Machine-learning estimates, not calculations

According to ML-predicted r²SCAN+rVV10, P63/mmc Co(10-10) on P-3m1 Zr5Te6(10-10) has a work of separation of 2.7 J/m².
According to ML-predicted r²SCAN+rVV10, hexagonal Co (10-10) grown on cubic Cu3Au (100) has a work of separation of 3.5 J/m².
According to ML-predicted r²SCAN+rVV10, orthorhombic PtO2 (110) grown on cubic SnF3 (100) has a work of separation of 0.9 J/m².
According to ML-predicted r²SCAN+rVV10, hexagonal WN (10-10) grown on hexagonal PtSn (10-11) has a work of separation of 1.4 J/m².
At the ML-predicted r²SCAN+rVV10 level, orthorhombic Y3Ge5 (010) grown on cubic RbI (110) (remark: this method failed a lab check: work of separation) shows a work of separation of 0.4 J/m².
At the ML-predicted r²SCAN+rVV10 level, cubic BaMoO3 (111) grown on bcc Na (110) shows a work of separation of 1 J/m².
According to ML-predicted r²SCAN+rVV10, CsCl-type TmTl (100) grown on HfO2 (010) [Pbca] (remark: this method failed a lab check: work of separation) has a work of separation of 3 J/m².
At the ML-predicted r²SCAN+rVV10 level, trigonal IrGe4 (0001) grown on cubic Cs2SnCl6 (111) (remark: this method failed a lab check: work of separation) shows a work of separation of 0.2 J/m².